These calculated values have been blurred a little, so none is exact.

The approximate HSE06+SOC data give the hole barrier from Hg0.6875Cd0.3125S0.6875Se0.3125 into Hg0.6875Mg0.3125Se for the interface of Hg0.6875Cd0.3125S0.6875Se0.3125 with HgxMg1−xSe (x = 0.6875), strained to GaSb (001) as about -0.08 eV.
Result for the interface of ZnxCd1−xSe (x = 0.6875) with Zn0.875Cd0.125S0.75Te0.25, strained to GaAs (001), approximate HSE06+SOC level, hole barrier from Zn0.6875Cd0.3125Se into Zn0.875Cd0.125S0.75Te0.25: -0.14 eV.
The hole barrier from GaAs into In0.4375Al0.5625As0.5P0.5 that approximate HSE06+SOC assigns to the interface of GaAs with In0.4375Al0.5625As0.5P0.5, strained to GaAs (001) is about 0.55 eV.
When the interface of InxGa1−xAs (x = 0.25) with InP, strained to InP (001) is treated with approximate HSE06+SOC, the hole barrier from In0.25Ga0.75As into InP is 0.15 eV.
Question: For the interface of GaSb with AlAs1−xSbx (x = 0.625), strained to InAs (001), what is the hole barrier from GaSb into AlAs0.375Sb0.625 in approximate HSE06+SOC? Answer: 0.5 eV.
At the approximate HSE06+SOC level, the hole barrier from In0.1875Ga0.8125As0.8125Sb0.1875 into GaAs0.625Sb0.375 for the interface of In0.1875Ga0.8125As0.8125Sb0.1875 with GaAs1−xSbx (x = 0.375), strained to AlP0.4375Sb0.5625 (001) is about 0.04 eV.
Question: For the interface of InxGa1−xP (x = 0.4375) with AlAs, strained to GaAs (001), what is the hole barrier from In0.4375Ga0.5625P into AlAs in approximate HSE06+SOC? Answer: 0.02 eV.
The value we adopt for the approximate HSE06+SOC hole barrier from CdSe0.5Te0.5 into Zn0.5Mg0.5Te of the interface of CdSe1−xTex (x = 0.5) with ZnxMg1−xTe (x = 0.5), strained to CdSe0.5Te0.5 (001) is 0.1 eV.
Applied to the interface of CdS with MgS1−xSex (x = 0.6875), strained to InP (001), approximate HSE06+SOC gives the hole barrier from CdS into MgS0.3125Se0.6875 as about 0.3 eV.
According to approximate HSE06+SOC, the hole barrier from Si0.4375Ge0.5625 into Si for the interface of Si1−xGex (x = 0.5625) with Si, strained to Si0.25Ge0.75 (001) equals about 0.16 eV.
In approximate HSE06+SOC, the hole barrier from In0.0625Ga0.9375Sb into InAs associated with the interface of InxGa1−xSb (x = 0.0625) with InAs, strained to GaSb (110) is about 0.50 eV.
At the approximate dielectric-dependent hybrid+SOC level, the hole barrier from Ba0.5Sr0.5HfO3 into PbSnO3 for the interface of BaxSr1−xHfO3 (x = 0.5) with PbSnO3, strained to PbSnO3 (001) is -0.9 eV.
For reference, the approximate HSE06+SOC hole barrier from AlAs0.125Sb0.875 into Zn0.5625Mg0.4375Te for the interface of AlAs1−xSbx (x = 0.875) with ZnxMg1−xTe (x = 0.5625), strained to Zn0.5625Mg0.4375Te (110) is about 0.8 eV.
Density functional theory with approximate dielectric-dependent hybrid+SOC puts the hole barrier from SrSnO3 into PbHfO3 for SrSnO3/PbHfO3 on LaInO3(001) at about -1.4 eV.
Question: For Al0.5625Ga0.4375As0.9375Sb0.0625/GaAs on In0.875Al0.125P(001), what is the hole barrier from Al0.5625Ga0.4375As0.9375Sb0.0625 into GaAs in approximate HSE06+SOC? Answer: -0.28 eV.
